{"compound": "hexagonal molybdenum monoxide", "space_group": "P6̄m2, #187", "system": "O/Mo site exchange, charge: 0", "method": "ML-DFT (r2SCAN)", "defect formation energy E_form of a closely spaced antisite pair [eV]": 6.51}